The ML-estimated linear expansion coefficient of intermetallic Sr3Zn2Au4 is 19.3 10⁻⁶/K at ambient temperature.

Lab notebook, p. 12: intermetallic LaAl0.26Ni4.74, ML-estimated modulus of compression = 132 GPa

"P3121 O0.48Te0.52","ML-estimated energy gap","2.07 eV"

The ML-estimated C11 of Zr0.94Ti0.06C0.94 is usually quoted as 519 GPa.